trigonal MgBr2(0001) on a tetragonal Bi2O2Se(101) substrate, lattice match 2 / ML-r2SCAN+rVV10 with HSE06 band edges / valence band lineup (MgBr2 measured from Bi2O2Se): -3.24 eV
Au7Co4PtNi4Ge2 (P4/mmm, tetragonal) / ML-r²SCAN / formation enthalpy: 0.02 eV per atom
glassy Si-Al-Ti-Mg-O (cation ratio Si:Al:Ti:Mg = 36:29:28:7) / ML-r²SCAN (remark: a learned potential made the glass) / low-frequency dielectric constant: 8.8
Zn2Mg2La2SeS6 (I-42d, tetragonal), (102) slab / ML-r²SCAN / IP: 5.57 eV